{"formula": "tetragonal V₆Au₂CN", "sg": "No. 123", "xc": "ML-DFT (r2SCAN)", "predicted electronic band gap [eV]": 0.00}
{"formula": "tetragonal PdCo₂Ga₅", "sg": "No. 139", "xc": "ML-DFT (r2SCAN)", "predicted electronic band gap [eV]": 0.00}
{"formula": "rhombohedral Cs₂K₂SrSb₂", "sg": "No. 166", "xc": "ML-r²SCAN+rVV10", "predicted electronic band gap [eV]": 1.04}
{"formula": "tetragonal Sc₄Zn", "sg": "No. 139", "xc": "ML-DFT (r2SCAN)", "predicted electronic band gap [eV]": 0.00}